formula; method; remark; static dielectric constant
S0.42Ge0.37As0.21 glass; ML-r2SCAN; a learned potential made the glass; 13.7
non-crystalline 51.3Ta2O5–25.7La2O3–23ZrO2 (mol%); ML-r2SCAN; a learned potential made the glass; 20.8
Sn0.47Al0.38In0.15O1.73 glass; ML-r2SCAN; a learned potential made the glass; 12.8
Sb0.43Te0.4La0.17 glass; ML-r2SCAN; a learned potential made the glass; 35.9
Si0.46S0.29Ge0.25 glass; ML-r2SCAN; a learned potential made the glass; 13.0
silicon-nitrogen glass (88 at.% Si and 12 at.% N, mass density 2.263 g cm⁻³); ML-r2SCAN; a learned potential made the glass; 16.0
amorphous Ti55Zr25Bi20 oxide; ML-r2SCAN; a learned potential made the glass; 28.9
amorphous Ge53Si9Se38; ML-r2SCAN; a learned potential made the glass; 18.3
Hf0.76Lu0.24Ox glass; ML-r2SCAN; a learned potential made the glass; 18.1
yttrium aluminum hafnium oxynitride glass (Y0.42Al0.32Hf0.26O0.748N0.588); ML-r2SCAN; a learned potential made the glass; 18.0
hafnium lanthanum zirconium oxynitride glass (Hf0.58La0.25Zr0.17O0.918N0.638); ML-r2SCAN; a learned potential made the glass; 25.0
amorphous Al61La35Ti4 oxide; ML-r2SCAN; a learned potential made the glass; 14.8